These calculated values have been blurred a little, so none is exact.

[approximate r2SCAN meta-GGA] The migration barrier height along [0 1 0] for C migration by the interstitial mechanism in Al2O3 (C2/m, θ-phase, charge -2) is about 1.2 eV.
What does approximate HSE06 hybrid DFT give for the 3D migration barrier of Au migration by the interstitial mechanism in TiO2 (I41/amd, anatase, charge +3)? about 1.99 eV.
Method: approximate r2SCAN meta-GGA; property: 3D migration barrier; structure: the niobium–vacancy pair moving on the nickel sublattice in NiSi₂ (Fm3̄m, fluorite-type) (remark: The r2SCAN search in 96 sites also met a path whose top is at only about 2.6 eV); value: about 3.3 eV.
This section concerns the germanium–vacancy pair moving on the aluminum sublattice in Al₂O₃ (R3̄c, corundum, doubly negative), whose migration energy in the (0 0 1) plane in approximate HSE06 hybrid DFT is 2.40 eV.
For the 3D migration barrier for interstitial phosphorus diffusion in O₂Ti (I4₁/amd, anatase, net charge +5), the approximate r2SCAN meta-GGA value is about 2.04 eV.
Note that the approximate r2SCAN meta-GGA migration barrier height along [0 0 1] for interstitial iron diffusion in GeO₂ (P3₁21, α-quartz, doubly positive, unpaired electrons: 4) is about 0.18 eV.
The table lists the approximate r2SCAN meta-GGA 3D migration barrier for In migration by the vacancy mechanism in GaP (F-43m, zinc-blende, on Ga's site, paired with a vacancy of Ga, charge -3) (remark: The r2SCAN search in 216 sites also met a path whose top is at only about 2.1 eV) as about 2.71 eV.
Approximate HSE06 hybrid DFT puts the migration energy in the (0 0 1) plane for interstitial chromium diffusion in CSi (P6₃mc, 4H, net charge 0) (remark: At the highest saddle the closed shell isn't the lowest electronic state; If the spin changes on the way, to 2 unpaired electrons, the barrier in r2SCAN in the smaller cell could be as low as 3.01 eV; If the spin changes on the way, to 4 unpaired electrons, the barrier in r2SCAN could be as low as 2.60 eV; If the spin changes on the way, to 4 unpaired electrons, the barrier in HSE06 could be as low as 2.50 eV) at 3.4 eV.
